# Properties predicted by machine learning

With ML-r²SCAN, we obtain for Mn7 O12 Tl1(100) (space group Im-3) a surface energy of 1.06 J/m2.
With ML-r²SCAN, we obtain for Cr2 Ni1 Te6(10-1) (space group C2/m) a surface energy of 0.23 J/m2.
Calculations on Ba6 Cl10 H3 I3 O10 Si6(10-10) (space group P-3) with ML-r²SCAN yield a surface energy of 0.27 J/m2.
With ML-r2SCAN+rVV10, we obtain for the (100) surface of K2(SH)(OH) (space group Pm) a surface energy of 0.29 J/m2.